Surrogate-model predictions

[ML-estimated r2SCAN+rVV10] CuAu(101) on top of Ta₂O₅(110) (remark: this method failed a lab check: a work of adhesion's change between two substrates): work of separation = 0.9 J/m²